# Properties predicted by machine learning for known or invented materials

* junction between AlAs1−xSbx (x = 0.375) and Cd0.8125Mg0.1875S0.8125Te0.1875 grown on GaAs0.0625P0.9375(001): ML-HSE06+SOC (remark: this method failed a lab check) band offset VBM(AlAs0.625Sb0.375) − VBM(Cd0.8125Mg0.1875S0.8125Te0.1875) 1.2 eV
* InAs/Al0.75Ga0.25P0.3125Sb0.6875 on InP(001): ML-HSE06+SOC (remark: this method failed a lab check) band offset VBM(InAs) − VBM(Al0.75Ga0.25P0.3125Sb0.6875) -0.1 eV
* junction between ZnSe1−xTex (x = 0.5625) and MgSe grown on GaAs(001): ML-HSE06+SOC (remark: this method failed a lab check) band offset VBM(ZnSe0.4375Te0.5625) − VBM(MgSe) 1.6 eV
* junction between InxGa1−xAs (x = 0.8125) and In0.625Al0.375As0.8125Sb0.1875 grown on GaSb(001): ML-HSE06+SOC (remark: this method failed a lab check) band offset VBM(In0.8125Ga0.1875As) − VBM(In0.625Al0.375As0.8125Sb0.1875) 0.0 eV
* junction between AlAs1−xSbx (x = 0.6875) and AlAs1−xSbx (x = 0.75) grown on In0.75Al0.25As(001): ML-HSE06+SOC (remark: this method failed a lab check) band offset VBM(AlAs0.3125Sb0.6875) − VBM(AlAs0.25Sb0.75) -0.1 eV
* junction between InxGa1−xAs (x = 0.6875) and InxAl1−xAs (x = 0.25) grown on GaSb(110): ML-HSE06+SOC (remark: this method failed a lab check) band offset VBM(In0.6875Ga0.3125As) − VBM(In0.25Al0.75As) 0.2 eV
* junction between AlAs and AlSb grown on GaSb(001): ML-HSE06+SOC (remark: this method failed a lab check) band offset VBM(AlAs) − VBM(AlSb) -0.4 eV
* Hg0.0625Cd0.9375S/GaAs on InP(001): ML-HSE06+SOC (remark: this method failed a lab check) band offset VBM(Hg0.0625Cd0.9375S) − VBM(GaAs) -1.4 eV
* junction between AlxGa1−xP (x = 0.75) and In0.125Al0.6875Ga0.1875As0.3125P0.6875 grown on GaAs(001): ML-HSE06+SOC (remark: this method failed a lab check) band offset VBM(Al0.75Ga0.25P) − VBM(In0.125Al0.6875Ga0.1875As0.3125P0.6875) -0.1 eV
* In0.125Al0.875As0.9375Sb0.0625/InAs0.0625P0.9375 on In0.25Ga0.75As(001): ML-HSE06+SOC (remark: this method failed a lab check) band offset VBM(In0.125Al0.875As0.9375Sb0.0625) − VBM(InAs0.0625P0.9375) 0.0 eV
* junction between Ge and Si1−xAsx (x = 0.21875) grown on Si0.9375Ge0.0625(110): ML-HSE06+SOC (remark: this method failed a lab check) band offset VBM(Ge) − VBM(Si0.78125As0.21875) 1.0 eV
* junction between GaAs1−xSbx (x = 0.8125) and AlAs grown on GaAs(110): ML-HSE06+SOC (remark: this method failed a lab check) band offset VBM(GaAs0.1875Sb0.8125) − VBM(AlAs) 1.6 eV
* Si0.9375Sn0.0625/Si0.15625Ge0.84375 on Si0.5Ge0.5(001): ML-HSE06+SOC (remark: this method failed a lab check) band offset VBM(Si0.9375Sn0.0625) − VBM(Si0.15625Ge0.84375) -0.6 eV
* junction between Ge and In0.25Al0.75As0.3125P0.6875 grown on GaAs(001): ML-HSE06+SOC (remark: this method failed a lab check) band offset VBM(Ge) − VBM(In0.25Al0.75As0.3125P0.6875) 1.3 eV
* junction between InxAl1−xAs (x = 0.5) and InAs1−xPx (x = 0.6875) grown on In0.9375Ga0.0625P(001): ML-HSE06+SOC (remark: this method failed a lab check) band offset VBM(In0.5Al0.5As) − VBM(InAs0.3125P0.6875) 0.0 eV
* junction between In0.1875Al0.625Ga0.1875N and InxAl1−xN (x = 0.0625) grown on Al0.75Ga0.25N(0001): ML-HSE06+SOC (remark: this method failed a lab check) band offset VBM(In0.1875Al0.625Ga0.1875N) − VBM(In0.0625Al0.9375N) 0.4 eV
* junction between InxGa1−xN (x = 0.25) and Mg0.125Cd0.125Zn0.75O grown on GaN(0001): ML-HSE06+SOC (remark: this method failed a lab check) band offset VBM(In0.25Ga0.75N) − VBM(Mg0.125Cd0.125Zn0.75O) 0.2 eV
* GaAs/Al0.5625Ga0.4375As0.75P0.25 on InP(001): ML-HSE06+SOC (remark: this method failed a lab check) band offset VBM(GaAs) − VBM(Al0.5625Ga0.4375As0.75P0.25) 0.4 eV
* junction between AlxGa1−xN (x = 0.1875) and InxAl1−xN (x = 0.375) grown on ZnO(0001): ML-HSE06+SOC (remark: this method failed a lab check) band offset VBM(Al0.1875Ga0.8125N) − VBM(In0.375Al0.625N) -0.1 eV
* junction between HgxMg1−xTe (x = 0.3125) and CdSe1−xTex (x = 0.9375) grown on CdTe(001): ML-HSE06+SOC (remark: this method failed a lab check) band offset VBM(Hg0.3125Mg0.6875Te) − VBM(CdSe0.0625Te0.9375) -0.2 eV
* junction between InxGa1−xAs (x = 0.75) and InP grown on In0.125Al0.875Sb(001): ML-HSE06+SOC (remark: this method failed a lab check) band offset VBM(In0.75Ga0.25As) − VBM(InP) 0.3 eV
* junction between GaAs1−xPx (x = 0.5) and InxAl1−xP (x = 0.5) grown on GaAs(001): ML-HSE06+SOC (remark: this method failed a lab check) band offset VBM(GaAs0.5P0.5) − VBM(In0.5Al0.5P) 0.6 eV
* junction between InP and In0.8125Ga0.1875As0.0625P0.9375 grown on InAs0.8125P0.1875(001): ML-HSE06+SOC (remark: this method failed a lab check) band offset VBM(InP) − VBM(In0.8125Ga0.1875As0.0625P0.9375) -0.1 eV
* junction between AlxGa1−xP (x = 0.1875) and In0.4375Al0.5625As0.25P0.75 grown on GaAs(001): ML-HSE06+SOC (remark: this method failed a lab check) band offset VBM(Al0.1875Ga0.8125P) − VBM(In0.4375Al0.5625As0.25P0.75) 0.2 eV
* junction between Si1−xGex (x = 0.6875) and ZnS0.5Se0.125Te0.375 grown on Si0.75Ge0.25(001): ML-HSE06+SOC (remark: this method failed a lab check) band offset VBM(Si0.3125Ge0.6875) − VBM(ZnS0.5Se0.125Te0.375) 0.8 eV
* Hg0.5625Zn0.4375S/MgSe on Zn0.375Cd0.625Te(001): ML-HSE06+SOC (remark: this method failed a lab check) band offset VBM(Hg0.5625Zn0.4375S) − VBM(MgSe) 0.8 eV
* junction between AlxGa1−xAs (x = 0.625) and GaAs1−xPx (x = 0.3125) grown on GaAs(001): ML-HSE06+SOC (remark: this method failed a lab check) band offset VBM(Al0.625Ga0.375As) − VBM(GaAs0.6875P0.3125) -0.3 eV
* junction between InxAl1−xN (x = 0.1875) and AlxGa1−xN (x = 0.5) grown on In0.1875Ga0.8125N(10−10): ML-HSE06+SOC (remark: this method failed a lab check) band offset VBM(In0.1875Al0.8125N) − VBM(Al0.5Ga0.5N) -0.1 eV
* junction between InxGa1−xAs (x = 0.625) and In0.25Al0.75As0.5625Sb0.4375 grown on In0.125Ga0.875As(001): ML-HSE06+SOC (remark: this method failed a lab check) band offset VBM(In0.625Ga0.375As) − VBM(In0.25Al0.75As0.5625Sb0.4375) -0.1 eV
* junction between AlxGa1−xSb (x = 0.875) and MgSe1−xTex (x = 0.5) grown on ZnTe(001): ML-HSE06+SOC (remark: this method failed a lab check) band offset VBM(Al0.875Ga0.125Sb) − VBM(MgSe0.5Te0.5) 1.5 eV
* junction between In0.5625Al0.4375As0.875Sb0.125 and InAs0.25P0.375Sb0.375 grown on GaSb(001): ML-HSE06+SOC (remark: this method failed a lab check) band offset VBM(In0.5625Al0.4375As0.875Sb0.125) − VBM(InAs0.25P0.375Sb0.375) -0.3 eV
* junction between In0.5Ga0.5As0.9375P0.0625 and InP grown on InP(110): ML-HSE06+SOC (remark: this method failed a lab check) band offset VBM(In0.5Ga0.5As0.9375P0.0625) − VBM(InP) 0.4 eV